Surrogate-model predictions

film of cubic ScPt₃(110) on tetragonal BaSrTi₂O₆(100) [perovskite (110)] / ML-estimated r2SCAN+rVV10 (remark: this method failed a lab check: work of separation) / work of separation 1.73 J/m²
Pnma TaVO5(100) on P42/mnm TiO2(101) / ML-estimated r2SCAN+rVV10 / work of separation 0.5 J/m²
film of hexagonal Ti₂InN(0001) on hexagonal BN(0001) / ML-estimated r2SCAN+rVV10 (remark: this method failed a lab check: work of separation) / work of separation 0.96 J/m²
film of orthorhombic YAlO₃(100) on monoclinic ZrS₃(001) / ML-estimated r2SCAN+rVV10 / work of separation 0.49 J/m²
Rh(001) deposited on KCl(110) (rock salt structure) / ML-estimated r2SCAN+rVV10 (remark: this method failed a lab check: a work of adhesion's change between two substrates) / work of separation 0.7 J/m²
film of hexagonal Ti(10-10) on wurtzite-stannite Cu₂ZnSiS₄(010) / ML-estimated r2SCAN+rVV10 (remark: this method failed a lab check: work of separation) / work of separation 2.18 J/m²
film of rhombohedral Ti₂O₃(0001) on fcc Pt(111) / ML-estimated r2SCAN+rVV10 / work of separation 3.49 J/m²
film of monoclinic ZnWO₄(110) on tetragonal Cs₂HgO₂(001) / ML-estimated r2SCAN+rVV10 / work of separation 0.51 J/m²
P63/mmc Hf3Al3C5(0001) on Fm-3m RbH(110) / ML-estimated r2SCAN+rVV10 (remark: this method failed a lab check: work of separation) / work of separation 0.96 J/m²
Al(001) deposited on B-terminated W₂B(001) (CuAl2 structure) / ML-estimated r2SCAN+rVV10 (remark: this method has passed no lab check, and failed one on pairs that react) / work of separation 3.15 J/m²
film of cubic CoSi₂(110) on orthorhombic PtF₄(010) / ML-estimated r2SCAN+rVV10 (remark: this method failed a lab check: work of separation) / work of separation 3.43 J/m²
film of cubic ScPtSb(100) on zinc-blende ZnTe(110) / ML-estimated r2SCAN+rVV10 / work of separation 0.79 J/m²